{"formula": "MgBeGeSiN4", "sg": "No. 7", "xc": "ML-r²SCAN", "electronic permittivity by r2SCAN": 4.5}
{"formula": "TaAs2(20-1) [C2/m]/Ge2ON2(110) [Cmc21] interface", "xc": "ML-r2SCAN+rVV10", "remark": "this method failed a lab check", "work of separation [J/m²]": 1.4}
{"formula": "TaN(10-10) [P-62m]/Y2Si2O7(110) [C2/m] Schottky contact", "xc": "ML-r2SCAN+rVV10 with HSE06 band edges", "remark": "this method failed a lab check", "electron barrier [eV]": 1.9}
{"formula": "BaRa2O3", "sg": "No. 71", "case": "v_{O} center, in the growth that favours it most", "xc": "ML-r2SCAN with HSE06 band edges", "remark": "further charges may be stable", "formation energy with Fermi level in mid gap [eV]": -1.3}
{"formula": "Be6GeO8", "sg": "Pccn", "xc": "ML-r2SCAN, quasi-harmonic to first order", "mean linear thermal expansion at 300 K by r2SCAN [10⁻⁶/K]": 5}
{"formula": "Cs2Ac2NpSe6", "sg": "C2/m", "xc": "ML-r2SCAN+rVV10", "formation energy [eV per atom]": -1.9}
{"formula": "amorphous Ge6Te88Se6", "xc": "ML-r2SCAN with HSE06's shift", "remark": "a learned potential made the glass; this method failed a lab check", "predicted Tauc gap [eV]": 0.5}
{"formula": "NaScP2S6", "sg": "No. 43", "xc": "ML-r²SCAN", "mean electron effective mass [electron masses]": 4}